Properties predicted by machine learning for real and hypothetical materials:

At the ML-DD-RSH-CAM level, S-site Cl (ClS) in MoS2 (molybdenum disulfide) (space group No. 160) (remark: further charges may be stable) shows a transition level above valence band (+1/0) of 0.98 eV.
According to ML-HSE06 hybrid DFT, a missing O atom (VO) in Na2Mg2(SO4)3 (space group No. 60) (remark: further charges may be stable) has a transition level above valence band (+1/0) of 1.72 eV.
According to ML-DD-RSH-CAM, a missing F atom (VF) in LiY3Sn2O8F2 (space group No. 15) (remark: further charges may be stable) has a transition level above valence band (+1/0) of 5.78 eV.
At the ML-r2SCAN+rVV10 with HSE06 band edges level, Se-site N (NSe) in HfSe3 (hafnium triselenide) (space group No. 11) (remark: further charges may be stable) shows a transition level above valence band (+1/0) of 0.01 eV.
At the ML-r2SCAN+rVV10 with HSE06 band edges level, antisite Se on the Ge sublattice (SeGe) in GeSe (germanium selenide) (space group No. 36) (remark: further charges may be stable) shows a transition level above valence band (+1/0) of 0.08 eV.
According to ML-r2SCAN with HSE06 band edges, Mg-site Eu (EuMg) in Mg2CdZnS4 (space group No. 121) (remark: further charges may be stable) has a transition level above valence band (+1/0) of 1.23 eV.
According to ML-HSE06 hybrid DFT, antisite S on the Ca sublattice (SCa) in CaAl2S4 (calcium thioaluminate) (space group No. 166) (remark: further charges may be stable) has a transition level above valence band (+1/0) of 0.68 eV.
At the ML-DD-RSH-CAM level, a missing S atom (VS) in Ba2B2As2S9 (space group No. 128) (remark: further charges may be stable) shows a transition level above valence band (+1/0) of 1.21 eV.
According to ML-r2SCAN+rVV10 with HSE06 band edges, Al on Mg's site in Sr2MgBiSb (space group Cmc21) (remark: further charges may be stable) has a transition level above valence band (+1/0) of 1.17 eV.
According to ML-r2SCAN+rVV10 with HSE06 band edges, antisite Sr on the Au sublattice (SrAu) in SrAu2Se2 (space group No. 141) (remark: further charges may be stable) has a transition level above valence band (+1/0) of 1.85 eV.
At the ML-r2SCAN+rVV10 with HSE06 band edges level, interstitial Cd in Cd2BeTe3 (space group P21/c) (remark: further charges may be stable) shows a transition level above valence band (+1/0) of 1.17 eV.
At the ML-DD-RSH-CAM level, Ga-site Si (SiGa) in ordered In0.25Ga0.75N (space group No. 215) (remark: further charges may be stable) shows a transition level above valence band (+1/0) of 2.38 eV.
According to ML-r2SCAN with HSE06 band edges, antisite Ga on the Mg sublattice (GaMg) in LaMg2GaO5 (space group No. 2) (remark: further charges may be stable) has a transition level above valence band (+1/0) of 4.61 eV.
At the ML-HSE06 hybrid DFT level, H on N's site in C17H15NS (space group P21) (remark: further charges may be stable) shows a transition level above valence band (+1/0) of 0.34 eV.
According to ML-DD-RSH-CAM, antisite Te on the Cs sublattice (TeCs) in CsAcTe2 (space group No. 194) (remark: further charges may be stable) has a transition level above valence band (+1/0) of 1.21 eV.
According to ML-DD-RSH-CAM, a missing Bi atom (VBi) in RbBi (space group No. 14) (remark: further charges may be stable) has a transition level above valence band (+1/0) of 0.73 eV.